Surrogate-model predictions for known or invented materials:

We ran ML-r2SCAN+rVV10 on a (001)-oriented tetragonal Tm₂GeTe₄ surface [P4₁22] (remark: 4f levels left out) and found that its IP is 5.2 eV.
When a (120)-oriented surface of monoclinic gold cadmium titanium oxide (Au₈Cd₇TiO₁₆) [C2/m] is calculated with ML-r²SCAN, the IP is 5.0 eV.
When a (120)-oriented orthorhombic Al₃SiCN₃ surface [Pmn2₁] is calculated with ML-r²SCAN, the IP is 5.1 eV.
When a (311̄)-oriented surface of monoclinic strontium barium oxide (Sr₂BaO₃) [C2/m] is calculated with ML-r²SCAN, the IP is 3.5 eV.
When a (116)-oriented surface of tetragonal sodium gallium telluride (NaGaTe₂) [I4/mcm] is calculated with ML-r²SCAN, the IP is 5.1 eV.
We ran ML-r2SCAN+rVV10 on the (110) surface of AgPN2 [I-42d] and found that its IP is 5.8 eV.
When a (011)-oriented orthorhombic CaHf₃Mn₃GeO₁₂ surface [Immm] is calculated with ML-r2SCAN+U, the IP is 4.6 eV.
When the (11-1) surface of GaSn2SbO8 [P2/m] is calculated with ML-r²SCAN, the IP is 7.8 eV.
When a (112)-oriented tetragonal ordered GaSb₀.₅P₀.₅ surface [P4̄m2] is calculated with ML-r2SCAN+rVV10, the IP is 5.0 eV.
We ran ML-r²SCAN on a (101)-oriented monoclinic MgCu₂Si₃Sn₃P₈ surface [P2₁/m] and found that its IP is 4.7 eV.
We ran ML-r2SCAN+rVV10 on a (112̄0)-oriented rhombohedral scandium sesquisulfide surface [R3̄m] and found that its IP is 6.0 eV.
When a (010)-oriented surface of triclinic lanthanum ruthenium vanadium oxide (La₂RuV₃O₁₂) [P1̄] is calculated with ML-r²SCAN, the IP is 5.4 eV.